## monoclinic BiVO4 (11-1)/cubic Ge (111) heterointerface, coincidence cell 2
ML-r²SCAN+rVV10 with HSE06 band edges results
valence band lineup (film measured from the substrate): -2.63 eV

## orthorhombic SrN6 (011)/cubic Ge (110) heterointerface
ML-r²SCAN+rVV10 with HSE06 band edges results
valence band lineup (film measured from the substrate): -3.26 eV

## Fm-3m K2O(111) on P-3m1 BaMg2Bi2(10-11)
ML-r²SCAN+rVV10 with HSE06 band edges results
valence band lineup (film measured from the substrate): -1.79 eV

## rhombohedral KNO3 (11-20)/orthorhombic NdBO3 (101) heterointerface
ML-r²SCAN+rVV10 with HSE06 band edges results
remark: 4f levels left out
valence band lineup (film measured from the substrate): -0.90 eV

## C2/c PrNbO4(22-1) on I41/amd ZrSiO4(100)
ML-r²SCAN+rVV10 with HSE06 band edges results
remark: 4f levels left out
valence band lineup (film measured from the substrate): 0.53 eV

## Cmc21 BaZnF4(010) on P21/c La2Si2O7(011)
ML-r²SCAN+rVV10 with HSE06 band edges results
valence band lineup (film measured from the substrate): -2.55 eV

## cubic Li2Se (110)/Mg2PtO4 (001) [Imma] [spinel (100)] heterointerface, coincidence cell 2
ML-r²SCAN+rVV10 with HSE06 band edges results
valence band lineup (film measured from the substrate): 0.83 eV

## cubic PbS (100)/hexagonal InGaO3 (10-12) heterointerface
ML-r²SCAN+rVV10 with HSE06 band edges results
valence band lineup (film measured from the substrate): 3.42 eV

## cubic LaAlO3 (110)/tetragonal BaSrTi2O6 (100) [perovskite (110)] heterointerface
ML-r²SCAN+rVV10 with HSE06 band edges results
valence band lineup (film measured from the substrate): -0.16 eV

## trigonal CaCd2As2 (10-11)/orthorhombic Rb2Se3 (110) heterointerface
ML-r²SCAN+rVV10 with HSE06 band edges results
valence band lineup (film measured from the substrate): 1.05 eV

## P-4m2 Si3Ge(210) [diamond structure (310)] on Fd-3m Si(110), fit 2
ML-r²SCAN+rVV10 with HSE06 band edges results
valence band lineup (film measured from the substrate): 0.29 eV

## tetragonal RuIn3 (101)/tetragonal ZnF2 (110) heterointerface
ML-r²SCAN+rVV10 with HSE06 band edges results
valence band lineup (film measured from the substrate): 4.87 eV

## cubic InAs (111)A/orthorhombic BeSiN2 (010) heterointerface
ML-r²SCAN+rVV10 with HSE06 band edges results
valence band lineup (film measured from the substrate): 2.47 eV

## Fm-3m NaF(100) on Pmn21 Cu2HgSiSe4(010)
ML-r²SCAN+rVV10 with HSE06 band edges results
valence band lineup (film measured from the substrate): -3.45 eV

## R-3m RbNdSe2(10-14) on P21/m NbTe3(001)
ML-r²SCAN+rVV10 with HSE06 band edges results
remark: 4f levels left out
valence band lineup (film measured from the substrate): -0.15 eV

## tetragonal Ca4As2O (001)/cubic BAs (111)B heterointerface
ML-r²SCAN+rVV10 with HSE06 band edges results
valence band lineup (film measured from the substrate): -0.91 eV